compound  space group  method  E_CB2 − E_CB1 [eV]
barium aluminum osmium oxide (Ba2AlOsO6)  Fm-3m, No. 225  ML-r²SCAN  1.1